Calculated results with some random noise added

approximate HSE06 predicts that one Si atom in place of a host Hf atom immediately neighbouring In occupying one Hf site in baddeleyite-type HfO2 (remark: some electrons of In_Hf–Si_Hf(-2) may be the host's own) has a transition level above valence band (-1/-2) of 5.11 eV. approximate HSE06 predicts that substitutional As on the N sublattice in wurtzite AlN (P63mc) (remark: As_N can rearrange into a lower defect) has a transition level above valence band (+3/+2) of 0.55 eV. approximate HSE06 predicts that Br(i), q = -1 in 4H-SiC has a hopping barrier for long-range diffusion (within the (0 0 1) plane) of 1.03 eV. approximate HSE06 predicts that the La_Al-V_Al complex in alpha-Al2O3 (remark: La_Al–v_Al(-3) may not be converged; La_Al–v_Al can rearrange into a lower defect) has a -1/-3 level relative to the VBM of 2.93 eV. approximate HSE06 predicts that F on O's site next to La on Zr's site in HfZrO4 (Pc) (an ordered alloy) has a +1/0 level, VBM-referenced of 0.43 eV. approximate HSE06 predicts that a missing La atom beside F replacing an O atom in hexagonal La2O3 (remark: F_O–v_La can rearrange into a lower defect) has a binding energy (positive if they attract) (Fermi level at the conduction band's bottom) of 0.43 eV. approximate HSE06 predicts that a nearest-neighbor pair of a missing Zn atom and a N_Se substitution in zinc-blende ZnSe (remark: the host may rearrange around N_Se–v_Zn(0); N_Se–v_Zn can rearrange into a lower defect) has a binding energy for all-neutral constituents of 0.65 eV. approximate HSE06 gives Al at a Zn site next to a vacant Zn site in ZnTe (F-43m) a binding energy (positive if they attract) (Fermi level at the conduction band's bottom) of 0.59 eV. approximate HSE06 gives a nearest-neighbor pair of interstitial nitrogen and arsenic substituting for silicon in diamond cubic Si a +2/0 ionization level above the VBM of -0.06 eV. approximate HSE06 predicts that Ca on Ga's site next to interstitial H in wurtzite GaN has a binding energy (positive if they attract) (Fermi level at the conduction band's bottom) of 0.47 eV. approximate HSE06 gives interstitially diffusing He, q = 0 in garnet Y3Al5O12 a diffusion barrier (along [1 -1 1]) of 1.38 eV. approximate HSE06 predicts that O on P's site next to Si on Ga's site in zinc-blende GaP (F-43m) has a complex binding energy with E_F at the valence band's top of -0.16 eV. approximate HSE06 predicts that Sr occupying one La site with the Hf_Al substitutional defect as its nearest neighbour in rhombohedral LaAlO3 (R-3c) has a defect-pair binding energy for Hf_Al(+1) + Sr_La(0) → Hf_Al–Sr_La(+1) of 0.47 eV. approximate HSE06 gives the nearest-neighbour pair of the C-on-N substitution and P substituting for Si in beta-Si3N4 (P63/m) a transition level above valence band (+2/+1) of 0.25 eV. approximate HSE06 gives a nearest-neighbor pair of Na on the Ca site and a Na atom occupying a Ca site in alpha-CaF2 a charge transition level (0/-1) below the conduction band minimum of 8.31 eV. approximate HSE06 predicts that Li occupying one Ga site paired with Ca substituting for Ga at nearest-neighbour distance in beta-Ga2O3 has a neutral complex dissociation energy of 1.67 eV.